Values estimated by a neural network for materials that may not exist:

Crystal  Method  Unrelaxed work of separation W$_{sep}$ [J/m^2]
1L WSSe (S side down)/Au (111)  ML-r2SCAN+rVV10  0.59
1L MoSi$_{2}$N$_{4}$/Ag (100)  ML-r2SCAN+rVV10  0.43